{"formula": "Ag(001) on YTaO4(010) (M′-fergusonite structure)", "xc": "ML-r2SCAN+rVV10", "remark": "this method failed a lab check", "ideal work of separation (W_sep) [J m-2]": 0.5}
{"formula": "Cu3Au(111) on top of ThO2(110)", "xc": "ML-r2SCAN+rVV10", "remark": "this method failed a lab check", "ideal work of separation (W_sep) [J m-2]": 0.9}
{"formula": "Ag(111) on top of YF3(111)", "xc": "ML-r2SCAN+rVV10", "remark": "this method failed a lab check", "ideal work of separation (W_sep) [J m-2]": 0.5}
{"formula": "Bi(0001) on top of NaTaO3(010)", "xc": "ML-r2SCAN+rVV10", "remark": "this method failed a lab check", "ideal work of separation (W_sep) [J m-2]": 0.3}
{"formula": "Y(0001) on top of Mg-ended KMgF3(001)", "xc": "ML-r2SCAN+rVV10", "remark": "this method failed a lab check", "ideal work of separation (W_sep) [J m-2]": 0.8}
{"formula": "RuAl(110) on top of VSi-ended V3Si(001)", "xc": "ML-r2SCAN+rVV10", "remark": "this method failed a lab check", "ideal work of separation (W_sep) [J m-2]": 4.6}
{"formula": "Ni(111) on top of RuB2(210)", "xc": "ML-r2SCAN+rVV10", "remark": "this method failed a lab check", "ideal work of separation (W_sep) [J m-2]": 3.9}
{"formula": "Mo(110) on top of AlN(11−20)", "xc": "ML-r2SCAN+rVV10", "remark": "this method failed a lab check", "ideal work of separation (W_sep) [J m-2]": 2.6}
{"formula": "In(101) on top of VN(110)", "xc": "ML-r2SCAN+rVV10", "remark": "this method failed a lab check", "ideal work of separation (W_sep) [J m-2]": 1.9}
{"formula": "TiAl(101) on top of Ni2Si(101)", "xc": "ML-r2SCAN+rVV10", "remark": "this method failed a lab check", "ideal work of separation (W_sep) [J m-2]": 4.0}
{"formula": "Rh(111) on top of diamond-type C(111)", "xc": "ML-r2SCAN+rVV10", "remark": "this method failed a lab check", "ideal work of separation (W_sep) [J m-2]": 2.6}
{"formula": "In(101) on TeO2(101) (paratellurite structure)", "xc": "ML-r2SCAN+rVV10", "remark": "this method failed a lab check", "ideal work of separation (W_sep) [J m-2]": 0.6}
{"formula": "Bi(0001) on top of Pt2Si(100)", "xc": "ML-r2SCAN+rVV10", "remark": "this method failed a lab check", "ideal work of separation (W_sep) [J m-2]": 1.3}
{"formula": "RuAl(110) on Bi2O3(−101) (bismite structure)", "xc": "ML-r2SCAN+rVV10", "remark": "this method failed a lab check", "ideal work of separation (W_sep) [J m-2]": 1.3}
{"formula": "Sc(0001) on top of LiTaO3(10−10)", "xc": "ML-r2SCAN+rVV10", "remark": "this method failed a lab check", "ideal work of separation (W_sep) [J m-2]": 2.5}
{"formula": "Na(110) on ScPO4(100) (zircon structure)", "xc": "ML-r2SCAN+rVV10", "remark": "this method failed a lab check", "ideal work of separation (W_sep) [J m-2]": 0.6}